Machine-learning estimates, not calculations

| Crystal | Symmetry | Case | Functional | Remark | Result |
|---|---|---|---|---|---|
| monoclinic HfO2 | - | substitutional Sr on the Hf site adjacent to Be substituting for Hf | estimated HSE06 | - | energy released by the reaction Be_Hf(+1) + Sr_Hf(0) → Be_Hf–Sr_Hf(+1) 1.95 eV |
| monoclinic ZrO2 | P21/c | 1NN complex of the Mo-on-Zr substitution with S substituting for O | ML-predicted HSE06 | shallow levels aren't counted | +4/+2 level, VBM-referenced 1.48 eV |